# Machine-learning estimates for real and hypothetical materials (not simulated directly)

Compound	Functional	Remark	Result
melt-quenched amorphous CaO–SiO2–Al2O3 (77.4 mol% CaO, 15.1 mol% SiO2, 7.5 mol% Al2O3)	ML-HSE	a learned potential made the glass	estimated Eg (with band tails) 4.69 eV
melt-quenched amorphous GaO1.31N0.13	ML-HSE	a learned potential made the glass	estimated Eg (with band tails) 3.63 eV
amorphous Sr56As34Ta10 oxynitride with 18% N	ML-HSE	a learned potential made the glass	estimated Eg (with band tails) 3.89 eV
melt-quenched amorphous Si0.53Al0.24La0.23O1.51N0.17	ML-r²SCAN	a learned potential made the glass	estimated Eg (with band tails) 3.72 eV
melt-quenched amorphous Si-Sr-O-N (cation ratio Si:Sr = 76:24, N/(N+O) = 0.24)	ML-r²SCAN	a learned potential made the glass	estimated Eg (with band tails) 3.49 eV
amorphous Y71Sc16La13 oxide	ML-HSE	a learned potential made the glass	estimated Eg (with band tails) 4.83 eV
amorphous Sb41Ga59	ML-r2SCAN+D3	a learned potential made the glass	estimated gap without tail states 1.32 eV
melt-quenched amorphous Ga0.47Sc0.29La0.14Y0.1O1.07N0.29	ML-HSE	a learned potential made the glass	estimated Eg (with band tails) 3.77 eV
melt-quenched amorphous Ga19Te23Se58 (at.%)	ML-HSE	a learned potential made the glass	estimated gap without tail states 1.59 eV
amorphous Si65Ta24Ca11 oxide	ML-r²SCAN	a learned potential made the glass	estimated Eg (with band tails) 3.97 eV
melt-quenched amorphous Ta2O5–SiO2–Al2O3 (48.8 mol% Ta2O5, 34.7 mol% SiO2, 16.5 mol% Al2O3)	ML-r²SCAN	a learned potential made the glass	estimated Eg (with band tails) 3.71 eV
melt-quenched amorphous Ge46Si6Te35Se6S7 (at.%)	ML-HSE	a learned potential made the glass	estimated gap without tail states 1.43 eV
amorphous Ge52Al48 oxynitride with 38% N	ML-r²SCAN	a learned potential made the glass	estimated Eg (with band tails) 2.82 eV
melt-quenched amorphous Ti22Sb6Se72 (at.%)	ML-HSE	a learned potential made the glass	estimated gap without tail states 1.78 eV
amorphous Si52Sc26La22 oxynitride with 27% N	ML-r²SCAN	a learned potential made the glass	estimated Eg (with band tails) 3.27 eV
amorphous Si59Sc33Ti8 oxide	ML-r²SCAN	a learned potential made the glass	estimated Eg (with band tails) 3.51 eV
melt-quenched amorphous Si0.63Al0.37O1.04N0.51	ML-HSE	a learned potential made the glass	estimated Eg (with band tails) 4.59 eV
amorphous Ge90La10 oxynitride with 23% N	ML-HSE	a learned potential made the glass	estimated Eg (with band tails) 3.70 eV
amorphous Sb11Si11Te78	ML-HSE	a learned potential made the glass	estimated gap without tail states 1.29 eV
melt-quenched amorphous SiO2–La2O3–TiO2 (68.8 mol% SiO2, 25 mol% La2O3, 6.2 mol% TiO2)	ML-HSE	a learned potential made the glass	estimated Eg (with band tails) 5.26 eV
melt-quenched amorphous SiO2-TiO2 (molar ratio 77:23)	ML-HSE	a learned potential made the glass	estimated Eg (with band tails) 5.03 eV
melt-quenched amorphous Si0.88Al0.08Sc0.04O1.01N0.62	ML-r²SCAN	a learned potential made the glass	estimated Eg (with band tails) 3.24 eV
amorphous La66Y22Sb12 oxide	ML-r²SCAN	a learned potential made the glass	estimated Eg (with band tails) 3.56 eV
amorphous Si52Y26Sc22 oxynitride with 36% N	ML-r²SCAN	a learned potential made the glass	estimated Eg (with band tails) 3.32 eV
amorphous Sb47Y30Mg15Sr8 oxide	ML-r²SCAN	a learned potential made the glass	estimated Eg (with band tails) 3.19 eV
melt-quenched amorphous Ga13As50Te20Se17 (at.%)	ML-r2SCAN+D3	a learned potential made the glass	estimated gap without tail states 1.26 eV
melt-quenched amorphous Ge49Sb10Te21S20 (at.%)	ML-HSE	a learned potential made the glass	estimated gap without tail states 1.42 eV
amorphous Si54Ti46 oxide	ML-HSE	a learned potential made the glass	estimated Eg (with band tails) 4.52 eV
amorphous Sb60Al34Ti6 oxynitride with 9% N	ML-HSE	a learned potential made the glass	estimated Eg (with band tails) 3.33 eV
amorphous As65Se21Te14	ML-r2SCAN+D3	a learned potential made the glass	estimated gap without tail states 1.30 eV
melt-quenched amorphous Ge9Si12Sb22Se57 (at.%)	ML-r2SCAN+D3	a learned potential made the glass	estimated gap without tail states 1.68 eV
amorphous Y47Al30La23 oxynitride with 22% N	ML-r²SCAN	a learned potential made the glass	estimated Eg (with band tails) 2.93 eV